ML-r2SCAN+rVV10 predicts that glassy (La0.66Al0.34)2O3 (remark: a learned potential made the glass) has a per-atom formation energy of -3.6 eV per atom. ML-r2SCAN+rVV10 gives glassy Si26.5B3.7Ge3.7O66 (remark: a learned potential made the glass) a per-atom formation energy of -2.8 eV per atom. ML-r2SCAN+rVV10 gives glassy Al20.6Si10.7Sr8.3O60.5 (remark: a learned potential made the glass) a per-atom formation energy of -3.2 eV per atom. ML-r2SCAN+rVV10 predicts that glassy Si30.6Zr6.3O42.3N20.9 (remark: a learned potential made the glass) has a per-atom formation energy of -2.3 eV per atom. ML-r2SCAN+rVV10 predicts that glassy Al23.4Ta10.1La2.5O64 (remark: a learned potential made the glass) has a per-atom formation energy of -3.2 eV per atom. ML-r2SCAN+rVV10 gives glassy Ge28.3W2.9Ga1.3O67.4 (remark: a learned potential made the glass) a per-atom formation energy of -1.8 eV per atom. ML-r2SCAN+rVV10 gives amorphous Si43B35Zr14Co8 oxynitride with 16% N (remark: a learned potential made the glass) a per-atom formation energy of -2.5 eV per atom. ML-r2SCAN+rVV10 gives glassy Ti29.1Zn6.4O64.5 (remark: a learned potential made the glass) a per-atom formation energy of -3.1 eV per atom. ML-r2SCAN+rVV10 predicts that amorphous Sb36Te25Se39 (remark: a learned potential made the glass) has a per-atom formation energy of -0.1 eV per atom. ML-r2SCAN+rVV10 gives glassy Hf26.4Mg9.1Sr2.3O58.5N3.7 (remark: a learned potential made the glass) a per-atom formation energy of -3.4 eV per atom. ML-DFT-r2SCAN predicts that melt-quenched amorphous zirconium-niobium-boron (47 at.% Zr, 16 at.% Nb and 37 at.% B) (remark: a learned potential made the glass) has a per-atom formation energy of -0.3 eV per atom. ML-r2SCAN+rVV10 predicts that amorphous Si73Zr27 oxynitride with 50% N (remark: a learned potential made the glass) has a per-atom formation energy of -2.1 eV per atom. ML-r2SCAN+rVV10 gives glassy indium-arsenic-antimony-selenium (9 at.% In, 17 at.% As, 22 at.% Sb and 52 at.% Se) (remark: a learned potential made the glass) a per-atom formation energy of -0.2 eV per atom. ML-r2SCAN+rVV10 predicts that glassy In13.5Sn12.1Zr10O64.4 (remark: a learned potential made the glass) has a per-atom formation energy of -2.3 eV per atom. ML-r2SCAN+rVV10 gives glassy In23.5Si11.2Mg3.9O61.5 (remark: a learned potential made the glass) a per-atom formation energy of -2.3 eV per atom. ML-r2SCAN+rVV10 gives glassy Al18.5Y9.9Si7.8Hf4.9O40.6N18.3 (remark: a learned potential made the glass) a per-atom formation energy of -2.8 eV per atom. ML-r2SCAN+rVV10 predicts that amorphous Hf73Al14Se13 oxynitride with 26% N (remark: a learned potential made the glass) has a per-atom formation energy of -2.9 eV per atom. ML-r2SCAN+rVV10 gives glassy Sn13.1Ga10.6In8Ge4.7O63.6 (remark: a learned potential made the glass) a per-atom formation energy of -1.8 eV per atom. ML-DFT-r2SCAN predicts that amorphous Zr75Ta16B9 (remark: a learned potential made the glass) has a per-atom formation energy of 0.1 eV per atom. ML-r2SCAN+rVV10 gives glassy Al29.7La16O26.1N28.3 (remark: a learned potential made the glass) a per-atom formation energy of -2.3 eV per atom. ML-r2SCAN+rVV10 predicts that amorphous C28B29N31Si12 at 2.803 g/cm³ (remark: a learned potential made the glass) has a per-atom formation energy of -0.4 eV per atom. ML-r2SCAN+rVV10 predicts that glassy cobalt-hydrogen (69 at.% Co and 31 at.% H, density 1.716 g/cm³) (remark: a learned potential made the glass) has a per-atom formation energy of 0.2 eV per atom. ML-DFT-r2SCAN gives melt-quenched amorphous iron-cobalt-boron (46 at.% Fe, 30 at.% Co and 24 at.% B) (remark: a learned potential made the glass) a per-atom formation energy of 0.0 eV per atom. ML-r2SCAN+rVV10 gives glassy Pb32.3Ba12.2Bi4.4O51.1 (remark: a learned potential made the glass) a per-atom formation energy of -1.6 eV per atom. ML-r2SCAN+rVV10 predicts that glassy rubidium-scandium-germanium-tellurium (16 at.% Rb, 11 at.% Sc, 16 at.% Ge and 57 at.% Te) (remark: a learned potential made the glass) has a per-atom formation energy of -0.4 eV per atom. ML-r2SCAN+rVV10 predicts that glassy Ti28.9Ta2.96Hf0.99O67.16 (remark: a learned potential made the glass) has a per-atom formation energy of -3.3 eV per atom. ML-r2SCAN+rVV10 predicts that glassy Zn32.6Al8.4In5.6O53.5 (remark: a learned potential made the glass) has a per-atom formation energy of -1.9 eV per atom. ML-r2SCAN+rVV10 gives glassy Si21.4Hf9.2La3.4O66.1 (remark: a learned potential made the glass) a per-atom formation energy of -3.2 eV per atom. ML-r2SCAN+rVV10 gives glassy SiB0.63C0.222 (density 2.342 g/cm³) (remark: a learned potential made the glass) a per-atom formation energy of 0.3 eV per atom. ML-r2SCAN+rVV10 gives amorphous Si55Na42B3 oxide (remark: a learned potential made the glass) a per-atom formation energy of -2.7 eV per atom. ML-r2SCAN+rVV10 predicts that glassy IZO (Zn:In = 77:23) (remark: a learned potential made the glass) has a per-atom formation energy of -1.6 eV per atom. ML-r2SCAN+rVV10 gives glassy La25.1Ti8.9Al2.7Ca1.9O61.4 (remark: a learned potential made the glass) a per-atom formation energy of -3.6 eV per atom.